Machine-learning estimates, not calculations

Q: What does surrogate r²SCAN+rVV10 give for the cubic BaNbO₃(110)/orthorhombic ScAlN₂(110) [wurtzite (10-10)] interface (remark: this method failed a lab check: work of separation)?
A: The work of separation is 1.5 J/m².

Q: What does surrogate r²SCAN+rVV10 give for Ce(001) on NaTaO3(001) (orthorhombic perovskite structure) (remark: this method failed a lab check: a work of adhesion's change between two substrates)?
A: The work of separation is 1.73 J/m².

Q: What does surrogate r²SCAN+rVV10 give for Fm-3m Yb(100) on Cmc21 Bi2SiO5(100) (remark: this method failed a lab check: work of separation)?
A: The work of separation is 2.68 J/m².

Task: estimate the surrogate r²SCAN+rVV10 result for the α-Ta(110)/rhombohedral perovskite LaCuO₃(01-12) interface.
Answer: work of separation 7.68 J/m²

Q: What does surrogate r²SCAN+rVV10 give for the TiSi₂(010) (Cmcm)/tetragonal SnO₂(100) interface (remark: this method failed a lab check: work of separation)?
A: The work of separation is 2.83 J/m².

Q: What does surrogate r²SCAN+rVV10 give for the TiAl3-type NbGa₃(001)/cubic CoAl₂O₄(100) interface (remark: this method failed a lab check: work of separation)?
A: The work of separation is 1.43 J/m².

Task: estimate the surrogate r²SCAN+rVV10 result for the cubic PbTe(100)/rhombohedral NaTmS₂(0001) interface.
Answer: work of separation 0.39 J/m²

Task: estimate the surrogate r²SCAN+rVV10 result for the tetragonal Cu₂CdSnS₄(001)/hexagonal InGaO₃(0001) interface.
Answer: work of separation 0.39 J/m²

Task: estimate the surrogate r²SCAN+rVV10 result for Rh(111) on CaZrO3(001) (orthorhombic perovskite structure) (remark: this method failed a lab check: a work of adhesion's change between two substrates).
Answer: work of separation 1.58 J/m²

Q: What does surrogate r²SCAN+rVV10 give for the orthorhombic FeB(210)/monoclinic ZrTe₃(001) interface?
A: The work of separation is 0.91 J/m².

Q: What does surrogate r²SCAN+rVV10 give for the cubic RuAl(110)/tetragonal Mo₃B₂(100) interface?
A: The work of separation is 4.72 J/m².

Task: estimate the surrogate r²SCAN+rVV10 result for the tetragonal NbPd₃(101)/L12 Ni₃Si(110) interface.
Answer: work of separation 5.54 J/m²

Task: estimate the surrogate r²SCAN+rVV10 result for Ag(001) on a BeO(11−20) (wurtzite type) substrate (remark: this method failed a lab check: a work of adhesion's change between two substrates).
Answer: work of separation 0.53 J/m²

Q: What does surrogate r²SCAN+rVV10 give for the body-centered cubic Mo(111)/orthorhombic GeSe(001) interface (remark: this method failed a lab check: work of separation)?
A: The work of separation is 2.88 J/m².

Task: estimate the surrogate r²SCAN+rVV10 result for the tetragonal NbPd₃(101)/rhombohedral ZnSnF₆(01-12) interface (remark: this method failed a lab check: work of separation).
Answer: work of separation 2.12 J/m²

Task: estimate the surrogate r²SCAN+rVV10 result for the orthorhombic PtF₄(110)/α-Li₂O(111) interface.
Answer: work of separation 1.18 J/m²

Q: What does surrogate r²SCAN+rVV10 give for the cubic C(111)/cubic Xe(100) interface?
A: The work of separation is 0.31 J/m².

Task: estimate the surrogate r²SCAN+rVV10 result for the hexagonal Ru(10-10)/orthorhombic Y₃Ge₅(010) interface.
Answer: work of separation 3.6 J/m²

Task: estimate the surrogate r²SCAN+rVV10 result for the cubic LaS(100)/orthorhombic PbCl₂(100) interface (remark: this method failed a lab check: work of separation).
Answer: work of separation 0.82 J/m²

Task: estimate the surrogate r²SCAN+rVV10 result for P63/mmc Co(10-10) on I41/amd ScPO4(110) (remark: this method failed a lab check: work of separation).
Answer: work of separation 0.69 J/m²

Q: What does surrogate r²SCAN+rVV10 give for the orthorhombic Sr₂Nb₂O₇(010)/cubic CsPbBr₃(100) interface?
A: The work of separation is 0.48 J/m².

Q: What does surrogate r²SCAN+rVV10 give for the scheelite HfGeO₄(001)/rhombohedral BaSiF₆(10-10) interface?
A: The work of separation is 0.52 J/m².

Task: estimate the surrogate r²SCAN+rVV10 result for the cubic Ir(111)/orthorhombic ScGe₂(010) interface.
Answer: work of separation 4 J/m²

Q: What does surrogate r²SCAN+rVV10 give for the C49 HfGe₂(010)/tetragonal RbAlF₄(001) interface (remark: this method failed a lab check: work of separation)?
A: The work of separation is 0.22 J/m².

Task: estimate the surrogate r²SCAN+rVV10 result for I-42m Cu2CdSnTe4(001) on P42/mnm GeO2(100).
Answer: work of separation 0.38 J/m²

Task: estimate the surrogate r²SCAN+rVV10 result for the orthorhombic ZnGeN₂(010)/α-SrTa₂O₆(100) interface.
Answer: work of separation 0.99 J/m²

Task: estimate the surrogate r²SCAN+rVV10 result for Pnma HfSi(110) on P-62m TaN(10-11).
Answer: work of separation 3.08 J/m²

Task: estimate the surrogate r²SCAN+rVV10 result for Im-3m Nb(100) on R-3m NaTlO2(10-14) (remark: this method failed a lab check: work of separation).
Answer: work of separation 4.27 J/m²

Q: What does surrogate r²SCAN+rVV10 give for Fe(110) on a ZrO₂(101) (tetragonal zirconia structure) substrate (remark: this method failed a lab check: a work of adhesion's change between two substrates)?
A: The work of separation is 1.78 J/m².

Q: What does surrogate r²SCAN+rVV10 give for the monoclinic Co₂Al₉(101)/cubic GeTe(110) interface (remark: this method failed a lab check: work of separation)?
A: The work of separation is 1.66 J/m².

Q: What does surrogate r²SCAN+rVV10 give for the cubic HfN(100)/tetragonal Ca₄As₂O(001) interface (remark: this method failed a lab check: work of separation)?
A: The work of separation is 0.87 J/m².

Task: estimate the surrogate r²SCAN+rVV10 result for the NaCl-type InTe(100)/tetragonal MgF₂(100) interface (remark: this method failed a lab check: work of separation).
Answer: work of separation 0.24 J/m²